Approximate values: calculated results with some random noise added.

The entry for P-doped a-Ti0.50Si0.50/Si contact sample 14 (dopant on Si site 2, layer 2, coordination: 2 Ti + 3 Si) records the approximate r2SCAN (Ansatz, on VASP's structure) Φ_Bn shift as -0.1 eV.
When the As–F complex (As_Si–F_C) in 4H-silicon carbide (P63mc) (remark: at or just beyond a band edge in HSE06) is treated with approximate r2SCAN meta-GGA, the E(2+/3+) - E_VBM is -0.5 eV.
Our approximate HSE06 hybrid DFT estimate of the pair binding energy for neutral defects (positive means attraction) for the Be–vacancy complex (Be_Al–V_Al) in AlN (aluminum nitride) (remark: Be_Al–v_Al can rearrange into a lower defect; v_Al can rearrange into a lower defect) is 1.20 eV.
Approximate r2SCAN meta-GGA predicts the migration barrier in all three dimensions for H hopping between interstitial positions in zircon-type ZrSiO4 (I41/amd, -1 charge state) to be about 0.5 eV.
When Ca migration by the vacancy mechanism in Sc2O3 (Ia-3, bixbyite, on Sc's site, paired with a vacancy of Sc, charge -4) (remark: The guest and the vacancy have formal charges of one sign, so they may repel, and be kept together only by the definition) is treated with approximate HSE06 hybrid DFT, the highest transition state energy for dopant hopping is about 1.83 eV.
The approximate HSE06 hybrid DFT result for the acceptor ionization energy (-/0) of the Ca–Lu complex (Ca_Hf–Lu_Hf) in baddeleyite-type hafnium oxide (remark: the host may rearrange around Ca_Hf–Lu_Hf(0); the host may rearrange around Ca_Hf–Lu_Hf(-1)) is about 0.56 eV.
For the n-type SBH for Mo(110) on HfSiO4(101) (zircon structure), the approximate r2SCAN+rVV10 with HSE06 band edges value is 2.47 eV.
For Mo2C (101) [Pbcn] on a BaZnO2 (10-10) [P3121] substrate (remark: this method failed a lab check: a barrier's change between two metals on one substrate), the approximate r2SCAN+rVV10 with HSE06 band edges n-type SBH is about 1.3 eV.
The approximate r2SCAN meta-GGA prediction for the energy to move the dopant from the main interface site to the Ga site in the third atomic layer of GaN of Be in place of Al or Ga at the interface of Al0.25Ga0.75N on GaN(0001) (2.85×10¹⁴ per cm²) is 0.03 eV.
Approximate r2SCAN+rVV10 puts the work of separation (WoS) for I4/m Ti5Te4(110) on Fm-3m TiC(100) at about 1.23 J m-2.
Our approximate r2SCAN meta-GGA estimate of the highest transition state energy for dopant hopping for Zn-vacancy-assisted migration of Zn-site Cd in ZnSe (zinc selenide) (-2 charge state) is 0.75 eV.
The approximate r2SCAN meta-GGA number for the bulk-to-interface segregation energy ΔE_seg (GaAs bulk reference) of P in place of As at the interface of In0.25Ga0.75As on GaAs(001) (1.56×10¹⁴ per cm²) is -0.04 eV.
